Predictions of a model fitted to DFT (not first-principles results):

We ran ML-r2SCAN with HSE06 band edges on the CdSe (10-10)–Pt3Sn interface (remark: this method failed a lab check) and found that its φ_Bn is 0.1 eV.
When the GaP (001)–Ca2In interface is calculated with ML-r2SCAN with HSE06 band edges (remark: this method failed a lab check), the φ_Bn is 0.9 eV.
We ran ML-r2SCAN with HSE06 band edges on the InAlP2 (001)–TiCu2Al interface (remark: this method failed a lab check) and found that its φ_Bn is 0.9 eV.
When LaCu2 on ZnO(10-10) is calculated with ML-r2SCAN with HSE06 band edges (remark: this method failed a lab check), the φ_Bn is -0.3 eV.
When the Ga2AsSb (001)–MoNi4 interface is calculated with ML-r2SCAN with HSE06 band edges (remark: this method failed a lab check), the φ_Bn is 0.2 eV.
We ran ML-r2SCAN with HSE06 band edges on Ni3Sn4 on ZnTe(110) (remark: this method failed a lab check) and found that its φ_Bn is 1.2 eV.
We ran ML-r2SCAN with HSE06 band edges on LaSe on AlN(10-10) (remark: this method failed a lab check) and found that its φ_Bn is 2.1 eV.
We ran ML-r2SCAN with HSE06 band edges on LaIr5 on α-Ga2O3(0001) (remark: this method failed a lab check) and found that its φ_Bn is 0.9 eV.
When the SiGe (110)–Mo3Ga interface is calculated with ML-r2SCAN with HSE06 band edges (remark: this method failed a lab check), the φ_Bn is 0.6 eV.
When TiPt8 on diamond(001) is calculated with ML-r2SCAN with HSE06 band edges (remark: this method failed a lab check), the φ_Bn is 4.4 eV.
When the AlP (001)–PtGe2 interface is calculated with ML-r2SCAN with HSE06 band edges (remark: this method failed a lab check), the φ_Bn is 0.9 eV.
When Au5Sn on 3C-SiC(001) is calculated with ML-r2SCAN with HSE06 band edges (remark: this method failed a lab check), the φ_Bn is 0.3 eV.
We ran ML-r2SCAN with HSE06 band edges on the BP (110)–RuGa interface (remark: this method failed a lab check) and found that its φ_Bn is 1.4 eV.
We ran ML-r2SCAN with HSE06 band edges on the InGaP2 (110)–Zr2Ni interface (remark: this method failed a lab check) and found that its φ_Bn is 0.8 eV.
We ran ML-r2SCAN with HSE06 band edges on the AlN (0001)–V2B3 interface (remark: this method failed a lab check) and found that its φ_Bn is 2.8 eV.
We ran ML-r2SCAN with HSE06 band edges on the β-Ga2O3 (010)–NiSi2 interface (remark: this method failed a lab check) and found that its φ_Bn is 0.4 eV.
When the ZnO (0001)–CaSi interface is calculated with ML-r2SCAN with HSE06 band edges (remark: this method failed a lab check), the φ_Bn is -0.8 eV.
When the α-Ga2O3 (11-20)–Zr5Te4 interface is calculated with ML-r2SCAN with HSE06 band edges (remark: this method failed a lab check), the φ_Bn is 0.2 eV.
We ran ML-r2SCAN with HSE06 band edges on the c-BN (110)–PtSn interface (remark: this method failed a lab check) and found that its φ_Bn is 2.5 eV.
When the O-terminated diamond (001)–AuIn2 interface is calculated with ML-r2SCAN with HSE06 band edges (remark: this method failed a lab check), the φ_Bn is 3.2 eV.
When the β-Ga2O3 (001)–ScAg4 interface is calculated with ML-r2SCAN with HSE06 band edges (remark: this method failed a lab check), the φ_Bn is 0.0 eV.
When the AlN (000-1)–TiGa3 interface is calculated with ML-r2SCAN with HSE06 band edges (remark: this method failed a lab check), the φ_Bn is 2.0 eV.
When the AlN (0001)–InBi interface is calculated with ML-r2SCAN with HSE06 band edges (remark: this method failed a lab check), the φ_Bn is 2.0 eV.
When V on Ge(110) is calculated with ML-r2SCAN with HSE06 band edges (remark: this method failed a lab check), the φ_Bn is 0.6 eV.